Surrogate-model predictions

When Ba2Nb5O9 (001) [P4/mmm] deposited on YGa2 (0001) [P6/mmm] is calculated with ML-estimated r2SCAN+rVV10, the interface separation energy is 2.23 J/m².

When P21212 Pd7Se4(010) on P63/mmc ZrNi3(10-10) is calculated with ML-estimated r2SCAN+rVV10, the interface separation energy is 3.12 J/m².

When MoO2 (100) [P42/mnm] deposited on CdO (100) [Fm-3m] is calculated with ML-estimated r2SCAN+rVV10 (remark: this method failed a lab check: work of separation), the interface separation energy is 0.58 J/m².

We ran ML-estimated r2SCAN+rVV10 on P-62m Pd2Si(11-21) on Pm-3m TbMg(111) and found that its interface separation energy is 2.85 J/m².

We ran ML-estimated r2SCAN+rVV10 on P63/mmc Mg(10-10) on R-3m GaGeTe(0001) (remark: this method failed a lab check: work of separation) and found that its interface separation energy is 0.35 J/m².

When P63/mmc TaS2(0001) on P63/mmc Hf2S(10-10) is calculated with ML-estimated r2SCAN+rVV10, the interface separation energy is 1.57 J/m².

When P4/mmm TiAlN2(001) [rock salt (100)] on P-3m1 CaZn2As2(0001) is calculated with ML-estimated r2SCAN+rVV10 (remark: this method failed a lab check: work of separation), the interface separation energy is 1.19 J/m².

We ran ML-estimated r2SCAN+rVV10 on CsPbF3 (110) [Pm-3m] deposited on AgBr (100) [Fm-3m] and found that its interface separation energy is 0.37 J/m².

We ran ML-estimated r2SCAN+rVV10 on Fm-3m Cs2PtCl6(100) on R-3m ScAlCO(01-12) and found that its interface separation energy is 0.27 J/m².

When R-3 MgPSe3(0001) on Fm-3m CdF2(111) is calculated with ML-estimated r2SCAN+rVV10, the interface separation energy is 0.4 J/m².

We ran ML-estimated r2SCAN+rVV10 on ThNi2 (10-10) [P6/mmm] deposited on Ru5Si3 (110) [Pbam] and found that its interface separation energy is 4.94 J/m².

When Co (10-11) [P63/mmc] deposited on Ag3Sn (001) [Pmmn] is calculated with ML-estimated r2SCAN+rVV10, the interface separation energy is 2.65 J/m².